Machine-learning estimates, not calculations

[ML-r2SCAN meta-GGA] ordered zincblende SiGe in F-43m, interstitial Ni diffusion, q=0: migration barrier = 0.48 eV
[ML-HSE06 hybrid DFT] HZO in Pc, pair made of Li incorporated on the Hf sublattice and the Hf self-interstitial, ordered mixed crystal (remark: shallow levels aren't counted): transition level above valence band (-1/-2) = 5.08 eV
[ML-predicted HSE06 hybrid DFT] zinc-blende GaAs in F-43m, Mg on Ga's site next to interstitial Ni (remark: shallow levels aren't counted): transition level above valence band (+1/0) = 0.37 eV
[ML-estimated HSE06 hybrid DFT] cubic indium oxide, pair made of Al incorporated on the In sublattice and an interstitial H atom: binding energy (positive if they attract) (between neutral defects) = 0.23 eV
[estimated HSE06 hybrid DFT] low quartz (silica), pair made of As incorporated on the Si sublattice and an interstitial Li atom: binding energy (positive if they attract) (between neutral defects) = 4.89 eV
[surrogate HSE06 hybrid DFT] anatase TiO2 in I41/amd, Ba on Ti's site next to a vacancy of Ti: binding energy (positive if they attract) (between neutral defects) = 1.86 eV
[ML-predicted HSE06 hybrid DFT] hexagonal La2O3 in P-3m1, Re on La's site next to Sr on La's site: binding energy (positive if they attract) (Re_La(+2) + Sr_La(-1) → Re_La–Sr_La(+1)) = 0.41 eV
[ML-HSE06 hybrid DFT] w-aluminum nitride, pair made of Sc incorporated on the Al sublattice and an interstitial Be atom (remark: shallow levels aren't counted): transition level above valence band (+2/0) = 3.75 eV